{"formula": "YB₁₂/4H-SiC (0001̄) metal-semiconductor junction", "xc": "ML-DFT-r2SCAN", "specific interface energy γi [J/m²]": 1.58}
{"formula": "TiRh3 on CdSe(10-10)", "xc": "ML-DFT-r2SCAN", "specific interface energy γi [J/m²]": 0.69}
{"formula": "ZrVSi/GaSb (110) metal-semiconductor junction", "xc": "ML-DFT-r2SCAN", "specific interface energy γi [J/m²]": 0.60}
{"formula": "PdIn/Ge (110) metal-semiconductor junction", "xc": "ML-DFT-r2SCAN", "specific interface energy γi [J/m²]": 0.71}
{"formula": "NbIr/AlGaN₂ (101̄0) metal-semiconductor junction", "xc": "ML-DFT-r2SCAN", "specific interface energy γi [J/m²]": 1.47}
{"formula": "Sb/BeTe (001) metal-semiconductor junction", "xc": "ML-DFT-r2SCAN", "specific interface energy γi [J/m²]": 0.68}
{"formula": "Rh₃Se₈/ZnS (001) metal-semiconductor junction", "xc": "ML-DFT-r2SCAN", "specific interface energy γi [J/m²]": 0.94}
{"formula": "IrSn₂/Cd₂SeTe (110) metal-semiconductor junction", "xc": "ML-DFT-r2SCAN", "specific interface energy γi [J/m²]": 0.80}